Learned estimates of DFT results for materials that may not exist (not first-principles results).

Task: estimate the ML-r2SCAN+rVV10 result for K4CdCl6 in R-3c.
Answer: bulk modulus (K) 22 GPa

Task: estimate the ML-r²SCAN result for trigonal Pd₆HfY in P3m1, trigonal.
Answer: bulk modulus (K) 162 GPa

Q: What does ML-r²SCAN give for rhombohedral ZnSiO₃ (zinc metasilicate) in R-3c, rhombohedral?
A: The bulk modulus (K) is 246 GPa.

Task: estimate the ML-r²SCAN result for CaZn11Si in P-3.
Answer: bulk modulus (K) 79 GPa

Task: estimate the ML-r2SCAN+rVV10 result for monoclinic SrGe₂Bi in P2₁/m, monoclinic.
Answer: bulk modulus (K) 42 GPa

Q: What does ML-r²SCAN give for monoclinic V₂La₂N₅ in C2/m, monoclinic?
A: The bulk modulus (K) is 143 GPa.

Q: What does ML-r²SCAN give for orthorhombic ZnCu₄Ca in Cmmm, orthorhombic?
A: The bulk modulus (K) is 96 GPa.

Q: What does ML-r²SCAN give for rhombohedral IrV₂N in R3m, rhombohedral?
A: The bulk modulus (K) is 299 GPa.

Task: estimate the ML-r²SCAN result for Al2CdIn2Ir in R-3m.
Answer: bulk modulus (K) 75 GPa

Q: What does ML-r²SCAN give for trigonal Sc₈Si₃O₄F in P-3m1, trigonal?
A: The bulk modulus (K) is 118 GPa.

Q: What does ML-r²SCAN give for rhombohedral Mo₃Ge₂ in R-3c, rhombohedral?
A: The bulk modulus (K) is 218 GPa.

Task: estimate the ML-r²SCAN result for trigonal ordered YIn₀.₅Ga₀.₅N₂ in P3m1, trigonal.
Answer: bulk modulus (K) 151 GPa

Task: estimate the ML-r²SCAN result for hexagonal Ni₄Cu₂Zr₃Nd₃Ge₆ in P6/m, hexagonal.
Answer: bulk modulus (K) 118 GPa

Q: What does ML-r²SCAN give for monoclinic RhZnO₄ in P2/c, monoclinic?
A: The bulk modulus (K) is 157 GPa.

Q: What does ML-r²SCAN give for trigonal FeMgCaGeN in P3m1, trigonal?
A: The bulk modulus (K) is 77 GPa.

Q: What does ML-r²SCAN give for orthorhombic PtPd₂ZnO₆ in Cmmm, orthorhombic?
A: The bulk modulus (K) is 200 GPa.

Q: What does ML-r2SCAN+rVV10 give for tetragonal In₄AuTe₅ in I4/mmm, tetragonal?
A: The bulk modulus (K) is 55 GPa.

Q: What does ML-r²SCAN give for cubic AgCu₄Pt in F-43m, cubic?
A: The bulk modulus (K) is 170 GPa.

Q: What does ML-r²SCAN give for Ti3Nb2In in P4/mmm?
A: The bulk modulus (K) is 120 GPa.

Task: estimate the ML-r²SCAN result for triclinic Ca₂SbO₂F₅ in P-1, triclinic.
Answer: bulk modulus (K) 74 GPa

Task: estimate the ML-r²SCAN result for trigonal Ga₂CaGe₂ in P-3m1, trigonal.
Answer: bulk modulus (K) 58 GPa

Q: What does ML-r²SCAN give for hexagonal Sn₄Ta₆Sr₃O₂₆ in P-62m, hexagonal?
A: The bulk modulus (K) is 129 GPa.

Q: What does ML-r²SCAN give for rhombohedral IrHfBa₂O₆ in R-3m, rhombohedral?
A: The bulk modulus (K) is 146 GPa.

Task: estimate the ML-r²SCAN result for cubic SnIrRu in F-43m, cubic.
Answer: bulk modulus (K) 205 GPa